# Approximate values from a learned model for materials that may not exist (not first-principles results)

According to ML-r2SCAN+rVV10 with HSE06 band edges, Fe(110) in contact with polar orthorhombic hafnia-structured ZrO2(210) has an electron barrier of 1.75 eV.
At the ML-r2SCAN level, Ti5MnAl2 (I4/mmm, no. 139) shows a shear modulus of 66 GPa.
According to ML-r2SCAN, Ba5Zn5In (P-6m2, no. 187) has a shear modulus of 11.6 GPa.
According to ML-r2SCAN, amorphous As84Sr11Al5 oxide (remark: a learned potential made the glass) has a formation energy of -1.99 eV/atom.
According to ML-r2SCAN, Sr3LaAl3NbCu12 (Amm2, no. 38) has an estimated band gap of 0.00 eV.
At the ML-r2SCAN+rVV10 level, P-31m SrSb2O6(11-20) on P21/m V2O5(001) (remark: this method failed a lab check) shows a work of separation of 0.33 J/m².
At the ML-r2SCAN level, ScHf3N5 (Cmcm) shows a hole mass of 0.77 m_e.
According to ML-r2SCAN+rVV10, a K6Ba4In2Hg9Pt8(01-15) slab (R-3m, no. 166) has a work function of 2.74 eV.
At the ML-r2SCAN level, La2Ni7 (P6_3/mmc, no. 194) shows an estimated band gap of 0.00 eV.
At the ML-r2SCAN level, a dilute Ag solute in Ti (P6_3/mmc, no. 194) shows a heat of solution from its element of 0.43 eV.
At the ML-r2SCAN level, a largely disordered Ti/amorphous ZrO2 gate stack (remark: a learned potential made the glass) shows a unrelaxed work of separation of 5.09 J/m².
According to ML-HSEsol, NaGaTe2 (Cmc2_1, no. 36) has an energy of formation of -0.69 eV per atom.
At the ML-r2SCAN with HSE06's shift level, ZnO–SiO2 glass (55 mol% ZnO, 45 mol% SiO2) (remark: a learned potential made the glass; this method failed a lab check) shows an estimated Tauc gap of 3.93 eV.
At the ML-r2SCAN level, the (10-12) surface of SrYNpO6 (P-31c) shows a surface energy of 0.71 J/m².
At the ML-r2SCAN+rVV10 level, a ZnInGaSe4(102) slab (I-4, no. 82) shows a surface energy of 0.63 J/m².
According to an ML model of a learned potential, amorphous Ga6Si9S66Se19 has a density of 2.44 g/cm³.